Estimates, from a fitted model

ML-estimated bulk modulus B [GPa]:
MnLaP2BrO8: 69
Eu2Zn0.68Co0.32O4: 145
Ba0.7Ca0.3P2Co2O8: 74
Au2HgC4N4: 16.8
YPrO3: 149
Eu0.96Mn0.4Fe3.6Sb11.94: 85
Zn0.92Mn0.08Se: 64
SeSiO4: 44.8